In place of calculations or measurements, all entries below give a machine-learned model's estimate of what the named method would yield. Some random noise has been added.

For a system consisting of the molybdenum interstitial at the interface of Si(001) with an overlayer of a-Zr0.7La0.3O1.85 (remark: an idealized interface; a learned potential made the glass), the ML-predicted r2SCAN interface segregation energy (lowest-energy interface site minus semiconductor bulk site) is 0.3 eV.
This section concerns an extra vanadium atom between lattice sites sitting between the a-In0.8Nb0.2O1.7 film and the Si(001) surface (remark: an idealized interface; a learned potential made the glass), whose segregation energy (dopant energy at the best interface site minus that inside the semiconductor) in ML-predicted r2SCAN is -0.67 eV.
The ML-predicted r2SCAN energy of segregation (dopant at the optimal interface site minus dopant in the semiconductor) for zinc at a site normally held by Si sitting between the NbC (rock salt) film and the Si(001) surface (remark: an idealized interface) is about -1.4 eV.
Modelling the Fe/Ge(110) heterointerface hosting zinc on a host lattice site (remark: an idealized interface) with ML-predicted r2SCAN, one finds that the segregation energy per dopant atom is -1.0 eV.
Using ML-predicted r2SCAN, we find that the segregation energy (negative when the best interface site is more stable than a site inside the semiconductor) for tin on the Si sublattice at the interface of Si(110) with an overlayer of PdSn4 (relaxed from COD 1536196) (remark: an idealized interface) is about -0.7 eV.
